Estimated by a model fitted to DFT

Task: estimate the ML-predicted r2SCAN meta-GGA result for Re_i diffusion in zinc-blende cadmium(II) telluride [F-43m] (doubly positive).
Answer: migration barrier 0.99 eV

Q: What does surrogate r2SCAN meta-GGA give for P_i diffusion in diamond-cubic germanium [Fd-3m] (net charge 0)?
A: The migration barrier is 0.42 eV.

Q: What does ML-predicted HSE06 hybrid DFT give for Ta_i diffusion in zinc-blende gallium monoarsenide [F-43m] (net charge 0)?
A: The migration barrier is 1.76 eV.

Q: What does estimated r2SCAN meta-GGA give for diffusion of C-site Mn via C vacancies in diamond-cubic carbon [Fd-3m] (singly positive)?
A: The migration barrier is 8.49 eV.

Q: What does estimated r2SCAN meta-GGA give for diffusion of Al-site Ta via Al vacancies in θ-aluminium oxide [C2/m] (triply negative)?
A: The migration barrier is 2.79 eV.

Task: estimate the ML-predicted r2SCAN meta-GGA result for Ta_i diffusion in 3C-carborundum [F-43m] (net charge 0).
Answer: migration barrier 1.63 eV

Task: estimate the ML-predicted r2SCAN meta-GGA result for Ag migration by the interstitial mechanism in SiGe [F-43m] (ordered zinc-blende, charge 0).
Answer: migration barrier 0.5 eV

Task: estimate the estimated r2SCAN meta-GGA result for S_i diffusion in rhombohedral lanthanum aluminum oxide [R-3c] (net charge 0).
Answer: migration barrier 1.21 eV

Q: What does ML-estimated HSE06 hybrid DFT give for Se_i diffusion in fluorite-type calcium difluoride [Fm-3m] (doubly negative)?
A: The migration barrier is 1.17 eV.

Q: What does ML-estimated HSE06 hybrid DFT give for I_i diffusion in rhombohedral lithium metatantalate [R3c] (singly positive)?
A: The migration barrier is 1.09 eV.

Q: What does ML-estimated r2SCAN meta-GGA give for diffusion of In-site Fe via In vacancies in bixbyite indium sesquioxide [Ia-3] (net charge -4)?
A: The migration barrier is 1.89 eV.

Task: estimate the surrogate HSE06 hybrid DFT result for Y_i diffusion in zinc-blende boron monoarsenide [F-43m] (singly positive).
Answer: migration barrier 2.43 eV

Task: estimate the ML-r2SCAN meta-GGA result for Hf_i diffusion in zinc-blende gallium(III) antimonide [F-43m] (net charge 0).
Answer: migration barrier 1.46 eV

Q: What does estimated r2SCAN meta-GGA give for Co_i diffusion in anatase titanium(IV) oxide [I4_1/amd] (doubly positive)?
A: The migration barrier is 0.83 eV.

Q: What does estimated r2SCAN meta-GGA give for N_i diffusion in tetragonal strontium titanium oxide [I4/mcm] (singly positive)?
A: The migration barrier is 0.91 eV.

Q: What does ML-HSE06 hybrid DFT give for As_i diffusion in zinc-blende ZnTe [F-43m] (doubly positive)?
A: The migration barrier is 0.66 eV.